Estimates from a network trained on simulations for known or invented materials

[ML-r2SCAN meta-GGA] arsenic in nickel at 550 K: Gibbs free energy of grain boundary segregation = -0.6 eV
[ML-r2SCAN meta-GGA] barium in platinum at 750 K: Gibbs free energy of grain boundary segregation = -1.9 eV
[ML-r2SCAN meta-GGA] boron in nickel at 550 K: Gibbs free energy of grain boundary segregation = -1.6 eV
[ML-r2SCAN meta-GGA] bromine in platinum at 400 K: Gibbs free energy of grain boundary segregation = -1.1 eV
[ML-r2SCAN meta-GGA] fluorine in iridium at 800 K: Gibbs free energy of grain boundary segregation = -1.5 eV
[ML-r2SCAN meta-GGA] nitrogen in gold at 500 K: Gibbs free energy of grain boundary segregation = -0.3 eV
[ML-r2SCAN meta-GGA] thallium in rhodium at 800 K: Gibbs free energy of grain boundary segregation = -0.8 eV
[ML-r2SCAN meta-GGA] Br in hcp Co at 800 K: Gibbs free energy of grain boundary segregation = -1.1 eV
[ML-r2SCAN meta-GGA] tin in titanium at 900 K: Gibbs free energy of grain boundary segregation = -0.2 eV
[ML-r2SCAN meta-GGA] Se in Al at 800 K: Gibbs free energy of grain boundary segregation = -0.9 eV
[ML-r2SCAN meta-GGA] zirconium in nickel at 500 K: Gibbs free energy of grain boundary segregation = -1.2 eV
[ML-r2SCAN meta-GGA] nickel in gold at 400 K: Gibbs free energy of grain boundary segregation = -0.1 eV
[ML-r2SCAN meta-GGA] zirconium in ruthenium at 600 K: Gibbs free energy of grain boundary segregation = -0.6 eV
[ML-r2SCAN meta-GGA] hydrogen in aluminum at 750 K: Gibbs free energy of grain boundary segregation = -0.2 eV
[ML-r2SCAN meta-GGA] Cd in Al at 850 K: Gibbs free energy of grain boundary segregation = -0.4 eV
[ML-r2SCAN meta-GGA] fluorine in cobalt at 600 K: Gibbs free energy of grain boundary segregation = -1.3 eV